Calculated results with some random noise added

{"formula": "zircon-type ZrSiO4", "case": "Ti_i diffusion, charge state +2, unpaired electrons: 2", "xc": "approximate r²SCAN", "migration energy along [0 0 1] [eV]": 0.56}
{"formula": "GeO2", "sg": "P42/mnm", "case": "Zr migration by the interstitial mechanism, rutile, charge +4", "xc": "approximate r²SCAN", "remark": "In r2SCAN a form with the displaced host atom further from the guest, or the host further rearranged, lies up to 0.6 eV below the lowest compact form", "E_mig for 3D diffusion [eV]": 1.71}
{"formula": "tetragonal SnO", "case": "Ge_i diffusion, charge state +2", "xc": "approximate HSE06", "migration barrier in the (0 0 1) plane [eV]": 0.56}
{"formula": "AlN", "case": "diffusion of nitrogen-site sulfur via nitrogen vacancies, charge state +2", "xc": "approximate r²SCAN", "remark": "The guest and the vacancy have formal charges of one sign, so they may repel, and be kept together only by the definition", "migration barrier in the (0 0 1) plane [eV]": 4.84}
{"formula": "AlAs", "case": "Mn_i diffusion, charge state +2, unpaired electrons: 5", "xc": "approximate r²SCAN", "E_mig for 3D diffusion [eV]": 0.75}
{"formula": "WS2", "sg": "P63/mmc", "case": "As migration by the interstitial mechanism, bulk 2H, charge +1, unpaired electrons: 2", "xc": "approximate r²SCAN", "remark": "r2SCAN's barrier changed by -0.22 eV from the smaller supercell to the larger, so it may not be converged in the cell's size", "migration barrier in the (0 0 1) plane [eV]": 0.17}
{"formula": "polar orthorhombic HfO2", "case": "Ta_i diffusion, charge state +5", "xc": "approximate HSE06", "migration energy along [0 0 1] [eV]": 2.09}
{"formula": "CaF2", "sg": "Fm-3m", "case": "Pd migration by the interstitial mechanism, fluorite-type, charge +2, unpaired electrons: 2", "xc": "approximate r²SCAN", "remark": "r2SCAN's barrier changed by -0.37 eV from the smaller supercell to the larger, so it may not be converged in the cell's size", "E_mig for 3D diffusion [eV]": 2.67}
{"formula": "ZnO", "case": "F_i diffusion, charge state -1", "xc": "approximate HSE06", "migration barrier in the (0 0 1) plane [eV]": 0.96}
{"formula": "La2O3", "sg": "P-3m1", "case": "C migration by the interstitial mechanism, hexagonal, charge +4", "xc": "approximate HSE06", "remark": "The lowest form's or the saddle's largest moves, in the smaller cell and then in HSE06, add up to over 0.8 Å, so HSE06's value is less sure", "migration barrier in the (0 0 1) plane [eV]": 1.78}
{"formula": "In2O3", "sg": "Ia-3", "case": "Mo migration by the interstitial mechanism, bixbyite, charge +3, unpaired electrons: 3", "xc": "approximate r²SCAN", "remark": "At the lowest form or the saddle a carrier is only weakly bound, and spreads over much of the supercell", "E_mig for 3D diffusion [eV]": 2.06}
{"formula": "Ru", "sg": "P63/mmc", "case": "Ta migration by the vacancy mechanism, hcp, on Ru's site, paired with a vacancy of Ru", "xc": "approximate r²SCAN", "E_mig for 3D diffusion [eV]": 2.74}